Surrogate-model predictions

P-3m1 Ge2As2Te5(0001) on Cmm2 V2MoO8(010) was studied in ML-r²SCAN+rVV10, where its work of separation (WoS) equals 0.42 J m-2.

a film of tetragonal MoO2(101) on VTc(111) was studied in ML-r²SCAN+rVV10, where its work of separation (WoS) equals 3.78 J m-2.

Within ML-r²SCAN+rVV10, a film of FeB(001) on LaCu2(0001) is found to have a work of separation (WoS) of 2.92 J m-2.

Within ML-r²SCAN+rVV10, P63/mmc Dy(0001) on Im-3m Cs(110) is found to have a work of separation (WoS) of 0.57 J m-2.

Within ML-r²SCAN+rVV10, a film of LuPO4(110) on AgScSe2(10-12) is found to have a work of separation (WoS) of 0.43 J m-2.

a film of NiSb2(110) on AgLaOS(102) was studied in ML-r²SCAN+rVV10 (remark: this method failed a lab check: work of separation), where its work of separation (WoS) equals 1.12 J m-2.

Within ML-r²SCAN+rVV10, a film of Ru2B3(10-10) on BaAu2P4(001) (remark: this method failed a lab check: work of separation) is found to have a work of separation (WoS) of 2.47 J m-2.

a film of Nb6C5(110) on Cr3C(010) was studied in ML-r²SCAN+rVV10, where its work of separation (WoS) equals 5.93 J m-2.

a film of YB4(001) on Pt(111) was studied in ML-r²SCAN+rVV10, where its work of separation (WoS) equals 4.37 J m-2.

a film of BaI2(001) on MgAl2Se4(0001) was studied in ML-r²SCAN+rVV10, where its work of separation (WoS) equals 0.18 J m-2.

Within ML-r²SCAN+rVV10, a film of Nb4AlC3(0001) on ScPt3(110) is found to have a work of separation (WoS) of 5.33 J m-2.

Within ML-r²SCAN+rVV10, a film of ZrW2(100) on Ni3Sn4(001) is found to have a work of separation (WoS) of 3.41 J m-2.

Within ML-r²SCAN+rVV10, a film of Cu3Au(100) on SrSn(001) is found to have a work of separation (WoS) of 1.87 J m-2.

Within ML-r²SCAN+rVV10, a film of TiSi2(111) (Fddd) on NdHg(100) is found to have a work of separation (WoS) of 2.74 J m-2.

P63/mmc Ru(0001) on P63/mmc Cd(0001) was studied in ML-r²SCAN+rVV10, where its work of separation (WoS) equals 2.56 J m-2.

Within ML-r²SCAN+rVV10, a film of Co2MnGe(110) on K2PtS2(011) (remark: this method failed a lab check: work of separation) is found to have a work of separation (WoS) of 0.89 J m-2.

Within ML-r²SCAN+rVV10, P-3m1 TiSe2(0001) on F-43m InP(100) (remark: this method failed a lab check: work of separation) is found to have a work of separation (WoS) of 0.41 J m-2.

Fd-3m LaRh2(110) on Pm-3n Nb3Sn(110) was studied in ML-r²SCAN+rVV10, where its work of separation (WoS) equals 5.36 J m-2.

Within ML-r²SCAN+rVV10, TiAl(101) on Y2SiO5(001) (X2 oxyorthosilicate structure) (remark: this method failed a lab check: a work of adhesion's change between two substrates) is found to have an interfacial cleavage energy of 1.23 J m-2.

a film of RbAu(100) on AlP(110) was studied in ML-r²SCAN+rVV10, where its work of separation (WoS) equals 1.15 J m-2.

a film of Nb3B2(110) on ZnTiO3(0001) was studied in ML-r²SCAN+rVV10 (remark: this method failed a lab check: work of separation), where its work of separation (WoS) equals 2.44 J m-2.

R-3m Bi2Te2S(0001) on P21/c PrCuS2(001) was studied in ML-r²SCAN+rVV10, where its work of separation (WoS) equals 0.27 J m-2.

Within ML-r²SCAN+rVV10, a film of Ni3Se2(01-12) on V2AlC(10-10) is found to have a work of separation (WoS) of 1.49 J m-2.

Within ML-r²SCAN+rVV10, a film of Ti2O(0001) on ZrNi3(0001) is found to have a work of separation (WoS) of 4.65 J m-2.

Within ML-r²SCAN+rVV10, a film of Rh(111) on Zn(0001) is found to have a work of separation (WoS) of 3.93 J m-2.

Within ML-r²SCAN+rVV10, a film of NbTe2(10-1) on PaAs2(001) is found to have a work of separation (WoS) of 0.42 J m-2.

Within ML-r²SCAN+rVV10, Pnma Ir2Si(001) on I4/mmm Gd2BiO2(001) is found to have a work of separation (WoS) of 3.4 J m-2.

Within ML-r²SCAN+rVV10, a film of Ir(100) on Ba2SnO4(001) (remark: this method failed a lab check: work of separation) is found to have a work of separation (WoS) of 1.01 J m-2.

Within ML-r²SCAN+rVV10, a film of PbI2(0001) [4H polytype] on GaAs(111)A is found to have a work of separation (WoS) of 0.24 J m-2.

Within ML-r²SCAN+rVV10, a film of Ni3Sn4(001) on ZrW2(100) is found to have a work of separation (WoS) of 3.47 J m-2.

a film of FeSn(10-10) on SrMoO4(001) was studied in ML-r²SCAN+rVV10 (remark: this method failed a lab check: work of separation), where its work of separation (WoS) equals 0.5 J m-2.

Pm-3m LaSn3(110) on P21/c Ca3WO6(10-1) was studied in ML-r²SCAN+rVV10 (remark: this method failed a lab check: work of separation), where its work of separation (WoS) equals 1.16 J m-2.